Estimates, from a fitted model

# ML-estimated cell parameter c [ångströms]; ML-estimated formation enthalpy per atom [eV/at.]
rhombohedral Ho6ClO12 (space group R-3, no. 148) 8.87 -3.35
rhombohedral Ge2Rh7 (space group R-3m, no. 166) 7.78 -0.29
EuNaSeF (space group P4/nmm) 10.80 -2.68
hexagonal Nb3As5Rh (space group P6_3/mcm, no. 193) 5.84 -0.62
tetragonal Ca2Te2Cl2O5 (space group P-4, no. 81) 9.51 -2.08
Ca2LaPd4 (space group I4/mmm) 10.97 -0.76
tetragonal Ni2Pt (space group P4/mmm, no. 123) 4.673 -0.09
hexagonal LuAlRu (space group P6_3/mmc, no. 194) 7.57 -0.64
tetragonal B10Lu3Ni29Si4 (space group P4/nmm, no. 129) 6.13 -0.47
tetragonal HoNbGa (space group P4/nmm, no. 129) 8.09 -0.48
rhombohedral Na0.9Mn0.049Ge0.001NbO3 (space group R3c, no. 161) 15.34 -2.70
tetragonal Dy3Cd10Si4Co29 (space group P4/nmm, no. 129) 6.86 -0.15
FePt0.79Ni0.21 (space group P4/mmm) 4.723 -0.21
rhombohedral RbNdSeS (space group R-3m, no. 166) 25.43 -2.06
tetragonal CuGa0.46In0.54Se2 (space group I-42d, no. 122) 11.99 -0.55
rhombohedral ZrCuF6 (space group R-3, no. 148) 13.45 -3.19